Machine-learning estimates, not calculations

Task: estimate the surrogate HSE06 result for Ga on Hf's site next to Re on Zr's site in HfZrO4 (Pc) (an ordered alloy) (remark: shallow levels aren't counted).
Answer: charge transition level (-2/-3) below the conduction band minimum 0.61 eV

Q: What does surrogate HSE06 give for the Zr_Hf-Cr_i pair in HfO2 (Pca21) (remark: shallow levels aren't counted)?
A: The CBM-referenced depth of ε(+4/+3) is 4.81 eV.

Task: estimate the ML-predicted HSE06 result for a single Cl interstitial and the S-on-O substitution on neighbouring sites in monoclinic ZrO2.
Answer: charge-conserving binding energy for S_O(0) + Cl_i(-1) → S_O–Cl_i(-1) 0.49 eV

Q: What does estimated HSE06 give for a rhenium atom occupying a carbon site next to tellurium substituting for carbon in 4H-SiC (P63mc)?
A: The binding energy, neutral complex from neutral partners is 0.65 eV.

Task: estimate the ML-HSE06 result for interstitial F next to interstitial Na in c-Si.
Answer: neutral-state association energy 1.5 eV

Q: What does ML-estimated r2SCAN give for B_int, q = +1 in rock-salt MgO?
A: The migration enthalpy is 1.97 eV.

Task: estimate the surrogate HSE06 result for As on Ga's site next to interstitial Cl in zinc-blende GaAs.
Answer: charge-neutral pair binding energy 1.03 eV

Q: What does ML-predicted HSE06 give for Sb on Al's site next to interstitial vanadium (V, which isn't a vacancy) in θ-Al2O3 (C2/m)?
A: The pairing energy for Sb_Al⁺² + vanadiumᵢ⁺¹ → (Sb_Al–vanadiumᵢ)⁺³ (positive if bound) is -0.94 eV.